crystal & space group & functional & compression modulus [GPa] \\
\hline
Zr4Sc9Al5N14 & R3 & ML-r²SCAN+rVV10 & 192 \\
LiPS2Se & C2/m, monoclinic & ML-r²SCAN & 16 \\